Read every value below as a machine-learned estimate of what the stated method would give, not as a calculation or measurement. Some random noise has been added.

Result for a vacancy whose nearest neighbours include three Te in Si after capturing an extra zirconium atom between lattice sites (remark: all defects neutral), surrogate HSE06 level, incremental interstitial binding energy: about 1.4 eV.
Here the binding energy (positive if they attract) (between neutral defects) for the complex formed by a vanadium atom occupying a Zr lattice site and a vacancy on the Zr sublattice in monoclinic zirconium oxide (#14) is given by surrogate HSE06 as 3.79 eV.
As for a nearest-neighbor N_i–Mn_Ge pair in zinc blende Si0.5Ge0.5 (an ordered alloy), the binding energy of the complex for neutral defects (positive = bound) with surrogate HSE06 comes out at 2.2 eV.
This section concerns a substitutional indium atom in the interfacial region of Hf5Si3/SiGe(110) (remark: an idealized interface), whose interfacial segregation energy (energy at the preferred interface site, taking the semiconductor interior as zero) in surrogate r2SCAN is -0.6 eV.
Within the surrogate HSE06 approximation, the binding energy (neutral defects, energy released on pairing) for the hydrogen-iron pair (H_Ge–Fe_i) in diamond-cubic Ge (Fd-3m) takes the value 3.12 eV.
Based on surrogate HSE06, the E_bind for neutral pair from neutral constituents (positive if bound) for P on O's site next to interstitial Na in rhombohedral LaAlO3 (R-3c) is estimated at 3.45 eV.
Using surrogate r2SCAN, we find that the interfacial segregation energy (energy at the preferred interface site, taking the semiconductor interior as zero) for the tin-on-Ge substitution located at the Ge(001)/RhGe boundary (remark: an idealized interface) is about -0.58 eV.
The entry for Pt-terminated delafossite-structured PtCoO2(0001) covered first with oxygen at a coverage of 0.43 ML and then with Pd(111) (remark: not checked against measurements) records the surrogate r2SCAN relaxed separation work as 2.31 J/m².
The surrogate HSE06 value of the binding energy of the complex (neutral defects, positive if bound) for the B_i-Co_i complex in 3C-SiC (F-43m) is about 1.8 eV.
For the oxygen interstitial held at the N4V cluster in diamond-cubic Ge, the incremental binding energy (separate cluster and interstitial minus the combined complex, all neutral) expected from surrogate HSE06 is 1.4 eV.
Entry for chromium at an interstitial site at the interface of Cr3Ge on Ge(111) (remark: an idealized interface): surrogate r2SCAN dopant segregation energy (positive if the dopant prefers the semiconductor interior to every interface site) = about -3.5 eV.
Going by surrogate r2SCAN, the work of adhesion (energy per area to part the interface into relaxed surfaces, leaving the impurity where the energy is lower) for Sn(100)/β-YF3-structured YF3(001) with a sheet density of 5.7e14 chlorine atoms per cm² between film and substrate (remark: not checked against measurements) should be 0.2 J/m².
For the work of separation of the interface between Ag(111) and HfO2(101) (tetragonal zirconia type) containing phosphorus at 0.83 monolayer coverage (remark: this method failed a lab check: a work of adhesion's change between two substrates), surrogate r²SCAN+rVV10 yields 0.77 J/m².
System: a film of Re(0001) on TiO2(101) (rutile type) with 1/4 ML of fluorine at the interface (remark: this method failed a lab check: a work of adhesion's change between two substrates); functional: surrogate r²SCAN+rVV10; relaxed separation energy per unit area: 1.7 J/m².
